Calculated results with some random noise added

monoclinic HfO2 (P21/c), Sr on Hf's site next to interstitial H; approximate HSE06 hybrid DFT (remark: the host may rearrange around Sr_Hf–H_i(+2); a lower state of Sr_Hf–H_i(+2) may be missing; the host may rearrange around Sr_Hf(+1)); binding energy E$_b$ (Sr$_{Hf}^{+1}$ + H$_{i}^{+1}$ → (Sr$_{Hf}$-H$_{i}$)$^{+2}$, positive = bound): -0.53 eV